Mg5Bi2S8 (P-3m1, no. 164), neutral S vacancy (V_S), S-rich by ML-r2SCAN+rVV10 -> defect formation energy 2.14 eV